# Surrogate-model predictions for materials that may not exist

Task: estimate the ML-DFT (r2SCAN) result for Fe3Ru6W2Au20 (space group P2/c).
Answer: maximum sphere-projected spin moment 3.26 μ_B